Surrogate-model predictions (not calculations).

NiBS2 (space group No. 122), Ni vacancy (V_Ni) diffusion, ion charge: 1, path: the easiest / ML-HSE06 on a learned potential's paths / migration energy barrier 0.9 eV
PdP2 (palladium diphosphide) (space group No. 15), P vacancy (V_P) diffusion, path: the easiest / ML-HSE06 on a learned potential's paths / migration energy barrier 1.0 eV
Sn5AgZr4Hf6Ca (space group No. 186), Ca interstitial migration, path: the easiest / ML-r2SCAN on a learned potential's paths / migration energy barrier 0.6 eV
NbTa3Na4O12 (space group No. 146), Na vacancy (V_Na) diffusion, ion charge: 1, path: the easiest / ML-HSE06 on a learned potential's paths / migration energy barrier 1.1 eV